ML-r2SCAN with HSE06 band edges predicts that a Hf5Sn3 contact on ZnO(10-10) (remark: this method failed a lab check) has an n-type barrier height of -0.3 eV. ML-r2SCAN with HSE06 band edges predicts that a NiBi2 contact on Ge(111) (remark: this method failed a lab check) has an n-type barrier height of 0.6 eV. ML-r2SCAN with HSE06 band edges predicts that a ZrB12 contact on β-Ga2O3(001) (remark: this method failed a lab check) has an n-type barrier height of 0.1 eV. ML-r2SCAN with HSE06 band edges predicts that Er5Si3 on Si(111), with segregated Be (remark: this method failed a lab check; 4f levels left out) has an n-type barrier height of 0.3 eV. ML-r2SCAN with HSE06 band edges predicts that an Er contact on β-Ga2O3(100) (remark: this method failed a lab check; 4f levels left out) has an n-type barrier height of 0.1 eV. ML-r2SCAN with HSE06 band edges predicts that ScNiGa2 on GaP(110) (remark: this method failed a lab check) has an n-type barrier height of 1.0 eV. ML-r2SCAN with HSE06 band edges gives a Cu contact on β-Ga2O3(001) (remark: this method failed a lab check) an n-type barrier height of 1.3 eV. ML-r2SCAN with HSE06 band edges gives Nb2Se on BP(001) (remark: this method failed a lab check) an n-type barrier height of 1.1 eV.